Surrogate-model predictions

surrogate DFT-HSE06 predicts that the P_As–Sn_In center in CuAu-type In₀.₅Ga₀.₅As (long-range-ordered alloy) has a binding energy (P_As (q = 0) + Sn_In (q = +1) -> (P_As–Sn_In) (q = +1), > 0 is attractive) of -0.02 eV.

surrogate DFT-HSE06 gives the Y_Mo–Vac_S center in 2H-molybdenum disulphide [P6₃/mmc, No. 194] a binding energy (Y_Mo (q = -1) + Vac_S (q = 0) -> (Y_Mo–Vac_S) (q = -1), > 0 is attractive) of 0.53 eV.

estimated DFT-HSE06 gives the As_Ga–Fe_Ga center in wurtzite gallium nitride [P6₃mc, No. 186] a binding energy (n-type limit, EF = Ec, > 0 is attractive) of 0.28 eV.

estimated DFT-HSE06 gives the C_O–Hᵢ center in rhombohedral perovskite LAO a binding energy (C_O (q = -2) + Hᵢ (q = +1) -> (C_O–Hᵢ) (q = -1), > 0 is attractive) of 2.12 eV.

estimated DFT-HSE06 gives the Al_Ga–Cuᵢ center in zinc-blende gallium arsenide a binding energy (Al_Ga (q = 0) + Cuᵢ (q = +1) -> (Al_Ga–Cuᵢ) (q = +1), > 0 is attractive) of 0.07 eV.

estimated DFT-HSE06 predicts that P on O's site next to Si on Hf's site in monoclinic HfO2 [P21/c] has a binding energy (P_O (q = +3) + Si_Hf (q = 0) -> (P_O–Si_Hf) (q = +3), > 0 is attractive) of 3.17 eV.

estimated DFT-HSE06 gives the Zr_B–Vac_B center in c-boron nitride a binding energy (EF = Ev + Eg/2, > 0 is attractive) of 3.43 eV.

estimated DFT-HSE06 gives a Mg-on-Zn substitution paired with a vanadium interstitial in IGZO [P2/m, No. 10] (long-range-ordered alloy) a binding energy (n-type limit, EF = Ec, > 0 is attractive) of 0.09 eV.

ML-estimated DFT-HSE06 gives K on Si's site next to Ta on Si's site in beta-Si3N4 [P63/m] a binding energy (K_Si (q = -3) + Ta_Si (q = 0) -> (K_Si–Ta_Si) (q = -3), > 0 is attractive) of 0.56 eV.

surrogate DFT-HSE06 predicts that the Ca_Al–Cd_Al center in corundum (aluminum oxide) has a binding energy (Ca_Al (q = -1) + Cd_Al (q = -1) -> (Ca_Al–Cd_Al) (q = -2), > 0 is attractive) of -0.43 eV.

surrogate DFT-HSE06 gives the In_Si–Vac_Hf center in hafnon (hafnium silicate) a binding energy (In_Si (q = 0) + Vac_Hf (q = +1) -> (In_Si–Vac_Hf) (q = +1), > 0 is attractive) of 1.96 eV.

surrogate DFT-HSE06 gives Cd on Zn's site next to interstitial Zn in wurtzite ZnO [P63mc] a binding energy (Cd_Zn (q = 0) + Znᵢ (q = +2) -> (Cd_Zn–Znᵢ) (q = +2), > 0 is attractive) of 0.31 eV.